- CsRhSe₃Ti (Cmcm): ML-DFT-HSE06 estimated electronic band gap 0.09 eV
- Co(GeO)2(SnO4)2 (P21/c): ML-r2SCAN+U G-modulus 110 GPa
- Ge₃OSe₂ (P3m1), N(O): ML-r2SCAN+rVV10 with HSE06 band edges (remark: further charges may be stable) (0/−) CTL above the VBM 0.01 eV
- BaZrO₃/Ba₀.₅Pb₀.₅HfO₃ heterojunction on a (001) CaSnO₃ substrate: an ML model of a dielectric-dependent hybrid with spin–orbit coupling (remark: this method failed a lab check) conduction band step from BaZrO₃ to Ba₀.₅Pb₀.₅HfO₃ -0.41 eV
- MnS (P6₃mc): ML-DFT-HSE06 high-frequency dielectric constant 4.86
- Ba₂O₃Pb (P6̄2m), Oᵢ: ML-DFT-HSE06 (remark: further charges may be stable) (+/0) CTL above the VBM 0.36 eV
- Fe₁₄Si₂TiZr₇ (Immm): ML-DFT-PBEsol estimated electronic band gap 0.00 eV
- amorphous Si₀.₇₂La₀.₁₄B₀.₁₁Zr₀.₀₃O₁.₈₇₅: ML-DFT-r2SCAN (remark: a learned potential made the glass) low-frequency dielectric constant 6.28